- Mg3Mo2O9 [P2_1/m, no. 11], O self-interstitial (O_i): ML-r2SCAN with HSE06 band edges (remark: further charges may be stable) acceptor ionization energy (0/-) 2.96 eV
- Ba2AlSiBO7 [P2_1, no. 4]: ML-r2SCAN elastic shear modulus 50 GPa
- Pd3Fe3Au2 [Pmmm, no. 47]: ML-r2SCAN plasma frequency 5.32 eV
- amorphous 35.1Ta2O5–64.9TeO2 (mol%): ML-r2SCAN (remark: a learned potential made the glass) formation energy E_f -2.20 eV/atom
- Pd2B on In2AsP(001): ML-r2SCAN interfacial energy γ 0.46 J m⁻²
- Sr2GeSe4 [P2_1/c, no. 14]: ML-HSE06 formation energy from the elements -1.44 eV/atom
- Cs2Sr2Se3 [P2_13, no. 198]: ML-r2SCAN+rVV10 estimated energy gap 2.82 eV
- Lu2Ge2O7 [C2/c, no. 15]: ML-r2SCAN high-frequency relative permittivity 3.37
- LaCoP [P-6m2, no. 187]: ML-r2SCAN estimated energy gap 0.00 eV
- Sc3GaO6 [Cmc2_1, no. 36]: ML-HSEsol formation energy from the elements -3.34 eV/atom
- film of Ti(10-11) on SiSn(111) [Fm-3m]: ML-r2SCAN+rVV10 (remark: this method failed a lab check) work of interfacial separation 3.27 J m⁻²
- Ce4Y3Sc3Ge8 [P4/m]: ML-r2SCAN formation energy from the elements -0.89 eV/atom
- Sc4Bi2O9 [P1]: ML-r2SCAN+U (remark: without LO-TO splitting) highest-frequency Γ mode without LO–TO splitting 693 cm-1
- junction between InP0.75As0.25 and Al0.3125In0.6875As, coherently strained to (110)-oriented InP: ML-HSE06 + spin-orbit coupling (remark: this method failed a lab check) conduction band offset ΔEc (positive if lower in InAs0.25P0.75) 0.10 eV
- Ti2Ag [P42/mnm]: ML-PBEsol bulk resistivity at room temperature 55 uOhm cm
- AgAlSe2(101) contacted by ScB2(10-11): ML-r2SCAN+rVV10 with HSE06 band edges (remark: this method failed a lab check) Ec − EF at the interface 0.65 eV
- KNdW2O8 [I-4, no. 82]: ML-r2SCAN static relative permittivity 10.2
- Ca2Ti4Se5O5 [P6_1, no. 169]: ML-r2SCAN r2SCAN-calculated ε_inf 8.6
- Li6La2Sn3Ge3Pd9 [P-6m2, no. 187], (11-21) slab: an ML model of the study of adsorption in HSE06 (starting from r2SCAN's structures) C adsorption energy (HSE06) 3.42 eV
- molybdenum disilicide-type WSi2(001)/AgMg(110) interface: ML-r2SCAN+rVV10 (remark: this method failed a lab check) work of separation (WoS) 2.27 J m⁻²
- Ba2Cu4USe6 [P21/c]: ML-r2SCAN static relative permittivity 16.1
- BaZnH4 [I4_1/amd, no. 141]: ML-r2SCAN r2SCAN-calculated ε_inf 3.93
- junction between KNbO3 and LaIn0.5Ga0.5O3, coherently strained to (001)-oriented BaTiO3: an ML model of a dielectric-dependent hybrid + spin-orbit coupling (remark: this method failed a lab check) conduction band offset ΔEc (positive if lower in KNbO3) 2.34 eV
- BaNi(CO3)F2 [P6_3/m, no. 176]: ML-r2SCAN+U (remark: without LO-TO splitting) highest-frequency Γ mode without LO–TO splitting 1463 cm-1
- amorphous 44.9Al2O3–55.1BaO (mol%): ML-r2SCAN (remark: a learned potential made the glass) static dielectric constant ε0 11.1
- In0.25Ga0.75As0.1875Sb0.8125/Al0.375Ga0.625As0.5625Sb0.4375 on GaSb(001): ML-HSE06 + spin-orbit coupling (remark: this method failed a lab check) conduction band offset ΔEc (positive if lower in In0.25Ga0.75As0.1875Sb0.8125) 0.17 eV
- Sc2MgPd2 [P4/mbm, no. 127]: ML-r2SCAN plasma frequency 3.95 eV
- ZrC in contact with ZnSe(001): ML-r2SCAN with HSE06 band edges (remark: this method failed a lab check) Ec − EF at the interface 0.65 eV
- junction between Ge0.3125Si0.6875 and Sn0.0625Ge0.9375, coherently strained to (001)-oriented Si0.75Ge0.25: ML-HSE06 + spin-orbit coupling (remark: this method failed a lab check) conduction band offset ΔEc (positive if lower in Si0.6875Ge0.3125) 0.25 eV
- GeBi6PbCO16 [I4_1/amd, no. 141]: ML-r2SCANh static relative permittivity 44.6
- amorphous Ge30Si17Sb15Ta38: ML-r2SCAN with HSE06's shift (remark: a learned potential made the glass; this method failed a lab check) estimated band gap energy by the Tauc method 2.03 eV
- HfSbAs2 [Pm, no. 6]: ML-r2SCAN compression modulus 81 GPa